compound & method & n-type Schottky barrier [eV] \\
\hline
Sb(0001)/cuprite-type Cu2O(111) & ML-r2SCAN+rVV10 with HSE06 band edges & 1.01 \\
Sc(0001)/fluorite-type PbF2(111) & ML-r2SCAN+rVV10 with HSE06 band edges & 1.79 \\
Pt(111)/bixbyite-type Sc2O3(110) & ML-r2SCAN+rVV10 with HSE06 band edges & 3.06 \\
K(110)/rock salt-type KBr(001) & ML-r2SCAN+rVV10 with HSE06 band edges & 0.58 \\
In(101)/rock salt-type BaO(110) & ML-r2SCAN+rVV10 with HSE06 band edges & 0.39 \\
CuZn(110)/Sr-terminated orthorhombic perovskite-type SrHfO3(010) & ML-r2SCAN+rVV10 with HSE06 band edges & 2.71 \\
CuAu(101)/orthorhombic perovskite-type LaGaO3(010) & ML-r2SCAN+rVV10 with HSE06 band edges & 3.16 \\
Sb(0001)/orthorhombic perovskite-type SrSnO3(001) & ML-r2SCAN+rVV10 with HSE06 band edges & 0.26 \\
Ga(010)/antifluorite-type Li2O(111) & ML-r2SCAN+rVV10 with HSE06 band edges & 5.30 \\
Sn(100)/orthorhombic perovskite-type NaTaO3(001) & ML-r2SCAN+rVV10 with HSE06 band edges & 0.07 \\
Al(111) on Li2SiO3(100) (lithium metasilicate structure) & ML-r2SCAN+rVV10 with HSE06 band edges & 2.48 \\
Pt(001)/matlockite-type LaOBr(001) & ML-r2SCAN+rVV10 with HSE06 band edges & 2.08 \\
Re(0001)/fluorite-type CaF2(110) & ML-r2SCAN+rVV10 with HSE06 band edges & 4.12 \\
Mo(110)/litharge-type PbO(001) & ML-r2SCAN+rVV10 with HSE06 band edges & 0.60 \\
Cu(111)/rhombohedral trifluoride-type AlF3(11−20) & ML-r2SCAN+rVV10 with HSE06 band edges & 1.78 \\
Os(0001)/antifluorite-type Na2O(110) & ML-r2SCAN+rVV10 with HSE06 band edges & 0.80 \\
Au(001)/rhombohedral perovskite-type LaAlO3(11−20) & ML-r2SCAN+rVV10 with HSE06 band edges & 2.04 \\
Cu3Au(111)/spinel-type ZnAl2O4(001) & ML-r2SCAN+rVV10 with HSE06 band edges & 2.74 \\
Li(110)/rock salt-type MgO(001) & ML-r2SCAN+rVV10 with HSE06 band edges & 1.99 \\
Cu(111) on BaO-ended BaTiO3(001) (cubic perovskite structure) & ML-r2SCAN+rVV10 with HSE06 band edges & 2.33 \\
Rh(111)/orthorhombic perovskite-type LaGaO3(120) & ML-r2SCAN+rVV10 with HSE06 band edges & 2.77 \\
Cu(111)/berlinite-type GaPO4(01−12) & ML-r2SCAN+rVV10 with HSE06 band edges & 2.51 \\
Bi(0001)/Si3N4(0001) (β-silicon nitride type) & ML-r2SCAN+rVV10 with HSE06 band edges & 3.78 \\
Co(0001)/SiO2(110) (rutile type) & ML-r2SCAN+rVV10 with HSE06 band edges & 3.74 \\